Within ML-r2SCAN, MgCa4O5 (I4, No. 79) is found to have a transverse sound velocity of 5.0 km s⁻¹.
Ir2CsO6 (P-31m, No. 162) was studied in ML-r2SCAN, where its transverse sound velocity equals 1.9 km s⁻¹.
Within ML-r2SCAN, CaMg5Au6 (P2/m) is found to have a transverse sound velocity of 1.7 km s⁻¹.
Within ML-r²SCAN+rVV10, Zn5As2OCu (P63/mmc, No. 194) is found to have a transverse sound velocity of 1.9 km s⁻¹.
Within ML-r2SCAN, Rh2PtIrNi4 (P4/mmm, No. 123) is found to have a transverse sound velocity of 2.8 km s⁻¹.
AgCoIrF6 (P-31c) was studied in ML-r²SCAN+U, where its transverse sound velocity equals 1.5 km s⁻¹.
Within ML-r2SCAN, Hf4Li2Sb4ON (P2/m, No. 10) is found to have a transverse sound velocity of 2.0 km s⁻¹.
Within ML-r2SCAN, Sc18Cu10Si6Ru15Pt3 (P3m1) is found to have a transverse sound velocity of 3.0 km s⁻¹.
Zn8NiMg3 (R3m, No. 160) was studied in ML-r2SCAN, where its transverse sound velocity equals 2.9 km s⁻¹.
Within ML-r²SCAN+rVV10, CoNP (C2/m) is found to have a transverse sound velocity of 3.8 km s⁻¹.
Within ML-r2SCAN, Ag4Cu6Cd5Se12S8 (P4/mbm, No. 127) is found to have a transverse sound velocity of 1.8 km s⁻¹.
Ca2PtSi3 (P6/mmm) was studied in ML-r2SCAN, where its transverse sound velocity equals 3.4 km s⁻¹.
Zr4SeS (P4mm, No. 99) was studied in ML-r2SCAN, where its transverse sound velocity equals 2.7 km s⁻¹.
Bi2InK3 (Ibam, No. 72) was studied in ML-r²SCAN+rVV10, where its transverse sound velocity equals 1.3 km s⁻¹.
Within ML-r2SCAN, GdB4 (P4/mbm, No. 127) is found to have a transverse sound velocity of 5.0 km s⁻¹.
Ni3Si4 (C2/m, No. 12) was studied in ML-r2SCAN, where its transverse sound velocity equals 3.7 km s⁻¹.
Within ML-r2SCAN, CuNi4TePd6Pt4 (P4/mmm) is found to have a transverse sound velocity of 2.2 km s⁻¹.
Li2CeYSe4 (P-1) was studied in ML-r2SCAN, where its transverse sound velocity equals 2.4 km s⁻¹.
Within ML-r2SCAN, IrTaTi2 (P4/mmm, No. 123) is found to have a transverse sound velocity of 2.5 km s⁻¹.
Within ML-r2SCAN, Sc14ZnTe4Ir3 (I-43m, No. 217) is found to have a transverse sound velocity of 2.5 km s⁻¹.
Zn2Sc3 (P4/mbm, No. 127) was studied in ML-r2SCAN, where its transverse sound velocity equals 3.0 km s⁻¹.
Within ML-r2SCAN, CrDyGe3 (P63/mmc, No. 194) is found to have a transverse sound velocity of 2.4 km s⁻¹.
Rb4Hf5O12 (P-3) was studied in ML-r²SCAN+rVV10, where its transverse sound velocity equals 2.6 km s⁻¹.
Within ML-r2SCAN, Li2Ni4B9W2 (I4mm, No. 107) is found to have a transverse sound velocity of 4.0 km s⁻¹.
Ba3CaF8 (I4/mmm) was studied in ML-r2SCAN, where its transverse sound velocity equals 2.4 km s⁻¹.
Within ML-r²SCAN+U, NiSr2F6 (P42/mnm, No. 136) is found to have a transverse sound velocity of 2.2 km s⁻¹.
Within ML-r2SCAN, RuMgY (C2/m, No. 12) is found to have a transverse sound velocity of 2.4 km s⁻¹.
Within ML-r2SCAN, TiAu4Te4 (I-42m, No. 121) is found to have a transverse sound velocity of 1.4 km s⁻¹.
Within ML-r2SCAN, Sn3Cd6AlBa4 (P-31m, No. 162) is found to have a transverse sound velocity of 1.8 km s⁻¹.
AlAu2Dy5 (I4/mcm, No. 140) was studied in ML-r2SCAN, where its transverse sound velocity equals 1.5 km s⁻¹.
Within ML-r2SCAN, ZnPdPr (P-62m, No. 189) is found to have a transverse sound velocity of 1.8 km s⁻¹.
W2TaB4 (Immm, No. 71) was studied in ML-r2SCAN, where its transverse sound velocity equals 3.9 km s⁻¹.